YCu2Au4Al (R-3m) was studied in ML-r²SCAN, where its plasma frequency equals 5.64 eV. CdGeP2(010) surface (Pna2_1) (from the bulk band edges) was studied in ML-r²SCAN, where its IP equals 5.40 eV. CsGeLi2O4Tl (Ima2) was studied in ML-r2SCAN+rVV10, quasi-harmonic to first order, where its mean linear thermal expansion coefficient at 300 K from r2SCAN equals 17.6 10⁻⁶/K. Within ML-r²SCAN, Mo2Ni2O9 (C2/c) is found to have a modulus of rigidity of 28.4 GPa.